Machine-learning estimates, not calculations

When a film of P4/mmm FePt(101) on I4/mmm Ba2ZnN2(110) is calculated with surrogate r2SCAN+rVV10 (remark: this method failed a lab check: work of separation), the work per unit area to separate the interface into two free surfaces is 1.84 J/m2. When a film of Fd-3m LaPt2(111) on Fd-3m ZrW2(111) is calculated with surrogate r2SCAN+rVV10, the work per unit area to separate the interface into two free surfaces is 4.65 J/m2. When a film of Cmcm ScGe(111) on I4/mmm Pt2Si(112) is calculated with surrogate r2SCAN+rVV10, the work per unit area to separate the interface into two free surfaces is 2.52 J/m2. When a film of P4/mmm PdHg(110) on I41/amd WB(001) is calculated with surrogate r2SCAN+rVV10, the work per unit area to separate the interface into two free surfaces is 2.43 J/m2. We ran surrogate r2SCAN+rVV10 on a film of P42/mnm IrO2(110) on P4/nmm TaMoN(001) and found that its work per unit area to separate the interface into two free surfaces is 3.49 J/m2. We ran surrogate r2SCAN+rVV10 on a film of Cmcm CaSO4(001) on F-43m BeS(111)B and found that its work per unit area to separate the interface into two free surfaces is 0.6 J/m2. When a film of Cmcm TaB(111) on P-3m1 Tm2O2S(01-11) is calculated with surrogate r2SCAN+rVV10 (remark: this method failed a lab check: work of separation), the work per unit area to separate the interface into two free surfaces is 1.95 J/m2. When P42/mnm IrO2(110) on Fm-3m AgCl(100) is calculated with surrogate r2SCAN+rVV10 (remark: this method failed a lab check: work of separation), the work per unit area to separate the interface into two free surfaces is 1.2 J/m2.